Calculated results with some random noise added

## HfO2 (Pca21), Sc on Hf's site next to Ta on Hf's site
approximate HSE06 results
remark: some electrons of Sc_Hf–Ta_Hf(-4) may be the host's own; some electrons of Ta_Hf(-3) may be the host's own
energy released by the reaction Sc_Hf(-1) + Ta_Hf(-3) → Sc_Hf–Ta_Hf(-4): -0.24 eV

## 4H-SiC, nearest-neighbor pair of Si replacing a C atom and S replacing a C atom
approximate HSE06 results
binding energy of the pair in charge state +2: -0.1 eV

## wurtzite GaN, Zn on the Ga site beside a B atom occupying a Ga site
approximate HSE06 results
binding energy at E_F = the conduction band's bottom: 0.16 eV